Machine-learning estimates, not calculations

fcc Au (100) covered by cubic Ca (111) by ML-predicted r²SCAN+rVV10 → work of interfacial separation 2.66 J m-2
Zn (0001)/ZrN (001) interface by ML-predicted r²SCAN+rVV10 (remark: this method has passed no lab check, and failed one on pairs that react) → work of separation (WoS) 1.7 J m-2
cubic Si (100) covered by tetragonal Zr3Ge (100) by ML-predicted r²SCAN+rVV10 (remark: this method failed a lab check: work of separation) → work of interfacial separation 3.56 J m-2
rhombohedral RbHoO2 (0001) covered by hexagonal TaS2 (0001) by ML-predicted r²SCAN+rVV10 (remark: this method failed a lab check: work of separation) → work of interfacial separation 0.6 J m-2
zinc-blende BeTe (110) covered by rhombohedral AlF3 (10-14) by ML-predicted r²SCAN+rVV10 → work of interfacial separation 0.76 J m-2
P63/mmc Sr(10-11) on P42/mnm MoO2(100) by ML-predicted r²SCAN+rVV10 → work of interfacial separation 2.43 J m-2
orthorhombic GeS (100) covered by cubic LaTe (100) by ML-predicted r²SCAN+rVV10 (remark: this method failed a lab check: work of separation) → work of interfacial separation 0.9 J m-2
P63/mmc Re(0001) on I4/mmm Ba2HfS4(001) by ML-predicted r²SCAN+rVV10 (remark: this method failed a lab check: work of separation) → work of interfacial separation 1.46 J m-2
I-42d CuGaS2(110) on C2/m Zn2V2O7(110) by ML-predicted r²SCAN+rVV10 → work of interfacial separation 0.59 J m-2
P63/mmc Zr(0001) on R-3m Sb2Te3(0001) by ML-predicted r²SCAN+rVV10 (remark: this method failed a lab check: work of separation) → work of interfacial separation 1.97 J m-2
fcc Pd (111) covered by cubic TiRu (100) by ML-predicted r²SCAN+rVV10 → work of interfacial separation 5.4 J m-2
chalcopyrite AgGaTe2 (101) covered by WC-type ZrTe (10-10) by ML-predicted r²SCAN+rVV10 (remark: this method failed a lab check: work of separation) → work of interfacial separation 0.31 J m-2
TaN (11-20) (P-62m) covered by hexagonal Ru (0001) by ML-predicted r²SCAN+rVV10 → work of interfacial separation 3.09 J m-2
P63/mmc ZrNi3(0001) on P6/mmm ScB2(0001) by ML-predicted r²SCAN+rVV10 → work of interfacial separation 5.72 J m-2
tetragonal MoSi2 (101) covered by α-W (110) by ML-predicted r²SCAN+rVV10 → work of interfacial separation 4.57 J m-2
rhombohedral HgIn (01-12) covered by tetragonal Zr9S2 (101) by ML-predicted r²SCAN+rVV10 → work of interfacial separation 2.57 J m-2
monoclinic Ga2S3 (010) covered by rock-salt GdSb (100) by ML-predicted r²SCAN+rVV10 (remark: this method failed a lab check: work of separation) → work of interfacial separation 0.81 J m-2
rhombohedral MgAl2Se4 (0001) covered by AlB2-type YSi2 (10-10) by ML-predicted r²SCAN+rVV10 (remark: this method failed a lab check: work of separation) → work of interfacial separation 0.27 J m-2
tetragonal Ti2N (111) covered by tetragonal Mo2B (101) by ML-predicted r²SCAN+rVV10 → work of interfacial separation 4.22 J m-2
cubic BaS (100) covered by wurtz-stannite Cu2MgSiS4 (010) by ML-predicted r²SCAN+rVV10 → work of interfacial separation 0.49 J m-2
pyrite-type CuS2 (110) covered by cubic RuAl (110) by ML-predicted r²SCAN+rVV10 → work of interfacial separation 2.71 J m-2
hexagonal Ti (0001) covered by orthorhombic BaAg2 (011) by ML-predicted r²SCAN+rVV10 → work of interfacial separation 1.99 J m-2
pyrochlore Ca2Ta2O7 (100) covered by cubic CoAl (100) by ML-predicted r²SCAN+rVV10 (remark: this method failed a lab check: work of separation) → work of interfacial separation 1.37 J m-2
hexagonal HfB2 (0001) covered by tetragonal CoPt (100) by ML-predicted r²SCAN+rVV10 → work of interfacial separation 5.72 J m-2